Machine-learning estimates, not calculations

* monoclinic hafnium dioxide, (Liᵢ–Beᵢ) defect complex: surrogate HSE06 E_b (energy released on pairing) for Fermi level at the conduction band minimum 0.45 eV
* h-BN (P63/mmc), C on B's site next to Y on B's site: surrogate HSE06 E_b (energy released on pairing) for C_B• + Y_B• ⇌ (C_B-Y_B)•• 0.16 eV
* diamond cubic Si (Fd-3m), Te on Si's site next to interstitial Li: estimated HSE06 E_b (energy released on pairing) for Te_Si• + Liᵢ• ⇌ (Te_Si-Liᵢ)•• -0.24 eV
* InGaZnO₄ (IGZO) (P2/m), (Zr_Ga–Mg_In) defect complex, ordered alloy: ML-estimated HSE06 E_b (energy released on pairing) for Mg_In× + Zr_Ga• ⇌ (Mg_In-Zr_Ga)• 0.11 eV
* ZB gallium(III) arsenide, complex formed by interstitial vanadium and a vacancy on the gallium sublattice: ML-estimated HSE06 E_b (energy released on pairing) for V_Ga′ + vanadiumᵢ•• ⇌ (V_Ga-vanadiumᵢ)• 1.9 eV
* cubic indium sesquioxide, (Zn_In–Be_In) defect complex: ML-predicted HSE06 E_b (energy released on pairing) for Be_In′ + Zn_In′ ⇌ (Be_In-Zn_In)′′ -0.28 eV
* wurtzite GaN (P63mc), interstitial Fe next to interstitial Ga: ML-estimated HSE06 E_b (energy released on pairing) for Feᵢ× + Gaᵢ• ⇌ (Feᵢ-Gaᵢ)• 0.83 eV
* molybdenite (molybdenum(IV) sulfide) (P6₃/mmc), (Sn_Mo–O_S) defect complex: ML-estimated HSE06 E_b (energy released on pairing) for neutral defects 0.25 eV
* 4H-silicon carbide, (Naᵢ–Ga_Si) defect complex: ML-HSE06 E_b (energy released on pairing) for Ga_Si′ + Naᵢ• ⇌ (Ga_Si-Naᵢ)× 0.67 eV
* zinc-blende indium(III) phosphide (F-43m), (S_P–Ga_P) defect complex: surrogate HSE06 E_b (energy released on pairing) for neutral defects 0.93 eV
* θ-aluminium oxide (C2/m), (Crᵢ–Zn_Al) defect complex: ML-HSE06 E_b (energy released on pairing) for neutral defects 4.88 eV
* alpha-quartz silicon dioxide, (Oᵢ–Sr_Si) defect complex: ML-predicted HSE06 E_b (energy released on pairing) for Sr_Si′ + Oᵢ× ⇌ (Sr_Si-Oᵢ)′ 2.24 eV
* w-aluminum nitride, (Zn_Al–Si_Al) defect complex: ML-estimated HSE06 E_b (energy released on pairing) for Si_Al• + Zn_Al× ⇌ (Si_Al-Zn_Al)• 0.16 eV
* wurtzite ZnO (P63mc), P on Zn's site next to Sn on Zn's site: ML-estimated HSE06 E_b (energy released on pairing) for P_Zn• + Sn_Zn•• ⇌ (P_Zn-Sn_Zn)••• -0.42 eV
* monoclinic gallia, (Clᵢ–Cu_Ga) defect complex: ML-estimated HSE06 E_b (energy released on pairing) for Cu_Ga′ + Clᵢ• ⇌ (Cu_Ga-Clᵢ)× 1.26 eV
* m-zirconium oxide, (Si_Zr–B_Zr) defect complex: ML-HSE06 E_b (energy released on pairing) for B_Zr× + Si_Zr× ⇌ (B_Zr-Si_Zr)× 0.91 eV